Estimates, from a fitted model

compound | ML-estimated bulk modulus [GPa]
CuBa2Te3: 34
As4W: 120
AsMo3Pd2: 240
PPd2: 150
orthorhombic W0.99Mo0.01O3 (Pbcm): 110
P212121 CdK2S8Si3: 23
Sr2B: 22